Machine-learning estimates for materials that may not exist (not calculations)

Compound	Space group	Functional	ωp [eV]
Y₂Pt₃Au	P6₃/mmc	ML-r²SCAN	3.33
Mg₂Ga₄Co₃B₆Ir₁₅	R3m	ML-r²SCAN	3.08
Ba₃Mn₂YSn₉	P3̄m1	ML-r2SCAN+U	2.52
ScTa₂Rh₃	P4/mmm	ML-r²SCAN	4.85